1. monoclinic Zr₅AsP₃ (space group No. 8): ML-HSE06 ΔEf -1.4 eV/atom